# Approximate values from a learned model

Calculations on ZrIr₂ on a ZnO(101̄0) substrate with ML-DFT (r2SCAN) yield an interface energy per unit area of -0.48 J/m^2.
With ML-r2SCAN+rVV10, we obtain for the neutral S vacancy (V_S) in Cu2 P1 S4 in I4̄ (S-rich) a defect formation energy of 1.10 eV.
With ML-r2SCAN+rVV10, we obtain for HoAs(100) on a hexagonal ScSe(0001) substrate (remark: this method failed a lab check) a work of separation per unit area of 1.71 J/m^2.
Calculations on Sb(0001) on a rock salt-structured KCl(001) substrate with ML-r2SCAN+rVV10 with HSE06 band edges yield an n-SBH of 3.60 eV.